Surrogate-model predictions

Compound & Functional & Remark & Work of separation [J/m²] \\
\hline
MgPd(110) (Pm-3m)/Ti6O(0001) (P-31c) junction & ML-r2SCAN+rVV10 & - & 3.28 \\
MoN(10-10) (P6_3mc)/VN(100) (Fm-3m) junction & ML-r2SCAN+rVV10 & - & 2.84 \\
P42/nmc HfO2(001) on P-31m CdAs2O6(10-12) & ML-r2SCAN+rVV10 & - & 1.15 \\
KAuO2(011) (Pmmm)/ScAlN2(010) (Pmc2_1) [wurtzite (10-10)] junction & ML-r2SCAN+rVV10 & - & 1.04 \\
HfIr3(110) (Pm-3m)/BAs(110) (F-43m) junction & ML-r2SCAN+rVV10 & this method failed a lab check: work of separation & 4.09 \\
Hf(0001) bonded to SnO(001) (litharge structure) & ML-r2SCAN+rVV10 & this method failed a lab check: a work of adhesion's change between two substrates & 1.55 \\
ZrRu(100) (Pm-3m)/MgAg(110) (Pm-3m) junction & ML-r2SCAN+rVV10 & - & 3.17 \\
Cu(110) (Fm-3m)/LuRh2(110) (Fd-3m) junction & ML-r2SCAN+rVV10 & - & 4.12 \\